Properties predicted by machine learning (not simulated directly).

| formula | space group | system | method | remark | result |
|---|---|---|---|---|---|
| TiN (001) coating on HfGeO$_{4}$ (001) | - | - | ML-r²SCAN+rVV10 with HSE06 band edges | - | n-type Schottky barrier height 1.32 eV |
| Sb in Cu at 450 K | - | - | ML-DFT-r2SCAN | - | ΔG$_{seg}$ (bulk → GB) -0.75 eV |
| P21/m TaS3(10-1) on P-3m1 PdTe2(0001) | - | - | ML-r²SCAN+rVV10 | this method failed a lab check | work per unit area to separate the interface into two free surfaces 0.33 J m⁻² |
| eulytine-type Bi$_{4}$Ge$_{3}$O$_{12}$ | - | Pd substitutional on Ge (PdGe), optimal growth conditions for forming the defect | ML-r²SCAN with HSE06 band edges | further charges may be stable | midgap formation energy 1.55 eV |
| tetragonal CdMnAl$_{4}$Se$_{8}$ | P-4 | - | ML-DFT-HSE06 | - | estimated E$_{g}$ 3.31 eV |
| trigonal Ba$_{2}$Cu$_{4}$InFe$_{3}$ | P3m1 | - | ML-DFT-r2SCAN | - | formation energy from the elements 0.11 eV per atom |
| hexagonal Gd$_{2}$Ni$_{2}$I | P6$_{3}$/mmc | - | ML-r²SCAN+rVV10 | - | B$_{0}$ 57 GPa |
| gallium lanthanum oxynitride glass (La/(Ga+La) = 0.28, N/(N+O) = 0.15) | - | - | ML-r²SCAN+rVV10 | a learned potential made the glass | energy of formation ΔE$_{f}$ -2.29 eV per atom |
| rhombohedral RhPt$_{2}$Ti$_{4}$ | R-3m | - | ML-DFT-r2SCAN | - | estimated E$_{g}$ 0.00 eV |
| triclinic Y$_{3}$MgCu$_{2}$Ge$_{2}$ | P1 | - | ML-DFT-PBEsol | - | shear modulus 42.6 GPa |
| trigonal Ti$_{2}$ZnAlN | P3m1 | - | ML-DFT-r2SCAN | - | shear modulus 95 GPa |
| orthorhombic MgIn$_{2}$P$_{2}$Se | Pmn2$_{1}$ | - | ML-HSEsol | - | estimated E$_{g}$ 1.86 eV |
| monoclinic GeTa$_{2}$O$_{7}$ | C2/c | - | ML-r²SCAN+rVV10 | - | formation energy from the elements -2.73 eV per atom |
| β-AlGaO3/β-Al0.5In0.5GaO3 on β-In0.5Ga1.5O3(010) | - | - | an ML model of a dielectric-dependent hybrid+SOC | this method failed a lab check | valence band offset of β-AlGaO$_{3}$ with respect to β-Al$_{0.5}$In$_{0.5}$GaO$_{3}$ -0.13 eV |
| orthorhombic MgAlRhO$_{4}$ | Imma | (112) facet | ML-r²SCAN+U | - | E$_{vac}$ − E$_{VBM}$ 5.14 eV |
| cubic LaMn$_{4}$Bi$_{12}$ | Im-3 | - | ML-DFT-r2SCAN | - | estimated E$_{g}$ 0.00 eV |